Machine-learning estimates, not calculations

According to ML-estimated r2SCAN+rVV10, wurtzite CuI(112̄0)/half-Heusler HoAuSn(110) has an interfacial work of separation of 1 J m⁻². According to ML-estimated r2SCAN+rVV10, hexagonal K₃Sb(101̄0)/cubic Cs₂GeF₆(111) has an interfacial work of separation of 0.3 J m⁻². At the ML-estimated r2SCAN+rVV10 level, cubic TmAu(100)/cubic KBr(100) (remark: this method failed a lab check: work of separation) shows an interfacial work of separation of 0.5 J m⁻². At the ML-estimated r2SCAN+rVV10 level, I4/mcm TiSb2(101) on I4/m Nb4N5(100) shows an interfacial work of separation of 1.9 J m⁻². According to ML-estimated r2SCAN+rVV10, β′-TaRu(110)/tetragonal Nb₂₁S₈(100) has an interfacial work of separation of 4 J m⁻². According to ML-estimated r2SCAN+rVV10, orthorhombic KAuO₂(001)/cubic HfO₂(111) has an interfacial work of separation of 0.3 J m⁻². According to ML-estimated r2SCAN+rVV10, trigonal PtSe₂(0001)/monoclinic Ir₄Si₅(100) has an interfacial work of separation of 1.1 J m⁻². According to ML-estimated r2SCAN+rVV10, cubic Fe₃O₄(110)/cubic ZnSe(110) (remark: this method failed a lab check: work of separation) has an interfacial work of separation of 0.9 J m⁻². According to ML-estimated r2SCAN+rVV10, P42/mnm Bi2MgO6(100) on P42/mcm AgTaF6(001) has an interfacial work of separation of 0.7 J m⁻². According to ML-estimated r2SCAN+rVV10, cubic Lu₂O₃(100)/cubic MgS(100) has an interfacial work of separation of 1 J m⁻². According to ML-estimated r2SCAN+rVV10, hexagonal Co(0001)/rhombohedral KErTe₂(112̄0) (remark: this method failed a lab check: work of separation) has an interfacial work of separation of 1.4 J m⁻². At the ML-estimated r2SCAN+rVV10 level, Im-3m Mo(110) on Fm-3m TbAs(100) shows an interfacial work of separation of 2.6 J m⁻².